| Crystal | Theory | Remark | Formation energy [eV/atom] |
|---|---|---|---|
| Sn11.9P11.3Ti8.2O68.6 glass | ML-r²SCAN+rVV10 | a learned potential made the glass | -2.41 |